Machine-learning estimates for real and hypothetical materials (not first-principles results)

Crystal; Symmetry; Functional; Estimated E_onset − Eg [eV]
MgAl14Ag9P7O44; P-1; ML-r²SCAN shifted to the HSE06 gap; 1.035